According to ML-r2SCAN+rVV10, Si24H24Cl2CuBr8O10 (C2/c) has a spacing between the uppermost valence band and the next one of like spin of 0.027 eV.
According to ML-r2SCAN+rVV10, Se13H8Cu2N3O4 (Cc) has a spacing between the uppermost valence band and the next one of like spin of 0.011 eV.
At the ML-r2SCAN+U level, Mg4Mn8Ga14Co7O47 (P21/c) shows a spacing between the uppermost valence band and the next one of like spin of 0.008 eV.
According to ML-r2SCAN meta-GGA, LaMo(PO4)2 (P-3m1) has a spacing between the uppermost valence band and the next one of like spin of 0.067 eV.
According to ML-r2SCAN meta-GGA, Tl2IrF6 (P-3m1) has a spacing between the uppermost valence band and the next one of like spin of 0.011 eV.
At the ML-r2SCAN+rVV10 level, KCrP2Se7 (C2) shows a spacing between the uppermost valence band and the next one of like spin of 0.040 eV.
At the ML-r2SCAN+U+rVV10 level, AuFe2Br8 (C2/m) shows a spacing between the uppermost valence band and the next one of like spin of 0.086 eV.
At the ML-r2SCAN+U level, NbMoO2Br4 (C2/c) shows a spacing between the uppermost valence band and the next one of like spin of 0.011 eV.
According to ML-r2SCAN+U, NiP2TeO8 (P-1) has a spacing between the uppermost valence band and the next one of like spin of 0.065 eV.
According to ML-r2SCAN+U, Ba3SrSi2Mo2S12 (Pmc21) has a spacing between the uppermost valence band and the next one of like spin of 0.004 eV.
According to ML-r2SCAN+rVV10, Tl2LiPuBr6 (C2/m) has a spacing between the uppermost valence band and the next one of like spin of 0.174 eV.
At the ML-r2SCAN+U level, RaLaMnFeO6 (Cm) shows a spacing between the uppermost valence band and the next one of like spin of 0.045 eV.
At the ML-r2SCAN+U level, BaVF7 (P2_1/c) shows a spacing between the uppermost valence band and the next one of like spin of 0.000 eV.
According to ML-r2SCAN+rVV10, Rb2VTe3 (P-1) has a spacing between the uppermost valence band and the next one of like spin of 0.045 eV.
At the ML-r2SCAN+rVV10 level, NiAs2S4 (P-3m1) shows a spacing between the uppermost valence band and the next one of like spin of 0.048 eV.
At the ML-r2SCAN+U level, MnNbVO6 (P2_1/m) shows a spacing between the uppermost valence band and the next one of like spin of 0.013 eV.
According to ML-r2SCAN+U, CoInO3 (R-3) has a spacing between the uppermost valence band and the next one of like spin of 0.006 eV.
According to ML-r2SCAN+rVV10, Mg2PuCl6 (C2/m) has a spacing between the uppermost valence band and the next one of like spin of 0.093 eV.
At the ML-r2SCAN meta-GGA level, Ra3Na2Y2In2MoO13 (P-3m1) shows a spacing between the uppermost valence band and the next one of like spin of 0.005 eV.
At the ML-r2SCAN+rVV10 level, Eu(VO3)(OH)2 (P2_1) shows a spacing between the uppermost valence band and the next one of like spin of 0.002 eV.
At the ML-r2SCAN meta-GGA level, Ba2AgFe2N3 (I4mm) shows a spacing between the uppermost valence band and the next one of like spin of 0.132 eV.
According to ML-r2SCAN+U, Sr3Co2BiCu3GaO12 (Amm2) has a spacing between the uppermost valence band and the next one of like spin of 0.013 eV.
According to ML-r2SCAN meta-GGA, Ba2ErOsO6 (Fm-3m) has a spacing between the uppermost valence band and the next one of like spin of 0.377 eV.
At the ML-r2SCAN+rVV10 level, TlCrP2Se7 (C2) shows a spacing between the uppermost valence band and the next one of like spin of 0.052 eV.
According to ML-r2SCAN+U+rVV10, Mn4TeAt12N3 (Imm2) has a spacing between the uppermost valence band and the next one of like spin of 0.023 eV.
At the ML-r2SCAN+rVV10 level, Sr3EuCl8 (I4/mmm) shows a spacing between the uppermost valence band and the next one of like spin of 0.006 eV.
At the ML-r2SCAN+U+rVV10 level, Cs2LiCrI6 (P-3m1) shows a spacing between the uppermost valence band and the next one of like spin of 0.030 eV.
At the ML-r2SCAN+rVV10 level, K3Ce3ZrS8 (R-3m) shows a spacing between the uppermost valence band and the next one of like spin of 0.001 eV.
According to ML-r2SCAN+U, CsGaFeWF11 (P21) has a spacing between the uppermost valence band and the next one of like spin of 0.008 eV.
According to ML-r2SCAN+U+rVV10, RbPbMnCl5 (C2/c) has a spacing between the uppermost valence band and the next one of like spin of 0.119 eV.
At the ML-r2SCAN+rVV10 level, Rb2CeSbSe4 (P2/m) shows a spacing between the uppermost valence band and the next one of like spin of 1.126 eV.
At the ML-r2SCAN+U level, Au2MoO6 (C2/c) shows a spacing between the uppermost valence band and the next one of like spin of 0.036 eV.